{"compound": "UCr4WO12", "space_group": "P-31m", "method": "ML-HSE06", "estimated bandgap [eV]": 2.45}
{"compound": "Be14Sc8Sm7RbS37", "space_group": "#164", "method": "ML-HSE06", "remark": "4f levels left out", "estimated bandgap [eV]": 2.49}
{"compound": "C4H8AgFN8", "space_group": "#2", "method": "ML-HSE06+D3", "estimated bandgap [eV]": 4.85}
{"compound": "Ti12Ge11O33(CO3)", "space_group": "P1", "method": "ML-HSE06", "estimated bandgap [eV]": 2.35}
{"compound": "lanthanum yttrium phosphide La2YP3", "space_group": "#139", "method": "ML-HSE06", "estimated bandgap [eV]": 0.00}
{"compound": "gallium tin chloride Ga2SnCl8", "space_group": "#12", "method": "ML-HSE06", "estimated bandgap [eV]": 4.34}
{"compound": "RbNpH2Br8", "space_group": "C2/c", "method": "ML-HSE06", "estimated bandgap [eV]": 1.89}
{"compound": "Ca2TeSe", "space_group": "R3m", "method": "ML-G0W0 with spin-orbit coupling", "estimated bandgap [eV]": 4.01}
{"compound": "RhInTeS", "space_group": "#160", "method": "ML-HSE06+D3", "estimated bandgap [eV]": 0.00}
{"compound": "PrSeI", "space_group": "#14", "method": "ML-HSE06", "remark": "4f levels left out", "estimated bandgap [eV]": 2.89}
{"compound": "lithium yttrium neptunium sulfide Li2Y2NpS6", "space_group": "#12", "method": "ML-HSE06", "estimated bandgap [eV]": 2.79}
{"compound": "AgBrI2", "space_group": "#15", "method": "ML-HSEsol", "estimated bandgap [eV]": 1.53}
{"compound": "Fe2Ge2O7", "space_group": "Fd-3m", "method": "ML-HSEsol", "estimated bandgap [eV]": 3.47}
{"compound": "Mg28ZnCdCu2O32", "space_group": "P1", "method": "ML-DD-r2SCANH with spin-orbit coupling", "estimated bandgap [eV]": 4.69}
{"compound": "CeBaKSbO6", "space_group": "#216", "method": "ML-HSE06", "estimated bandgap [eV]": 3.95}
{"compound": "Zn3Sb2P4", "space_group": "#166", "method": "ML-HSE06", "estimated bandgap [eV]": 0.00}
{"compound": "AlSiS3", "space_group": "P-31m", "method": "ML-DD-r2SCANH with spin-orbit coupling", "estimated bandgap [eV]": 3.69}
{"compound": "Re3Mo2O2N8H5", "space_group": "#8", "method": "ML-HSE06", "estimated bandgap [eV]": 1.00}
{"compound": "rubidium bismuth sulfide Rb6BiS", "space_group": "#164", "method": "ML-HSE06", "estimated bandgap [eV]": 0.00}
{"compound": "SrCaO3", "space_group": "#123", "method": "ML-DD-RSH-CAM with spin-orbit coupling", "estimated bandgap [eV]": 6.48}
{"compound": "lithium europium titanium oxide Li2EuTiO4", "space_group": "#152", "method": "ML-HSE06", "estimated bandgap [eV]": 1.56}
{"compound": "cadmium silver mercury sulfide Cd2Ag6HgS6", "space_group": "#2", "method": "ML-HSE06", "estimated bandgap [eV]": 1.12}
{"compound": "Cu2Tl2NaKH12", "space_group": "#99", "method": "ML-HSE06", "estimated bandgap [eV]": 1.56}
{"compound": "gold tin phosphide Au2SnP", "space_group": "#166", "method": "ML-HSE06", "estimated bandgap [eV]": 0.00}
{"compound": "tantalum manganese niobium oxide Ta6MnNb3O16", "space_group": "#63", "method": "ML-HSE06", "estimated bandgap [eV]": 0.54}
{"compound": "barium radium cerium oxide BaRa3Ce2O8", "space_group": "#87", "method": "ML-G0W0 with spin-orbit coupling", "estimated bandgap [eV]": 4.44}
{"compound": "C6H2SnO4S", "space_group": "#57", "method": "ML-HSE06", "estimated bandgap [eV]": 3.11}
{"compound": "GdIn3O6", "space_group": "C2", "method": "ML-G0W0 with spin-orbit coupling", "estimated bandgap [eV]": 3.33}
{"compound": "CaHgSn2P4", "space_group": "I-4", "method": "ML-DD-r2SCANH with spin-orbit coupling", "estimated bandgap [eV]": 1.29}
{"compound": "CsAl(BH4)4", "space_group": "I41/a", "method": "ML-HSE06", "estimated bandgap [eV]": 7.71}
{"compound": "Am8La4Br12Cl6O3", "space_group": "#4", "method": "ML-HSE06", "estimated bandgap [eV]": 1.35}
{"compound": "BaCu3Nb2O10H2", "space_group": "#12", "method": "ML-HSE06", "estimated bandgap [eV]": 3.57}